A fitted model's guesses for known or invented materials:

## La7Cu16TaO32 [P2]
ML-r2SCAN+U results
estimated energy band gap: 0.17 eV

## Ti3Gd2Ba8Si3O24 [Fmm2]
ML-r2SCAN+U results
estimated energy band gap: 2.43 eV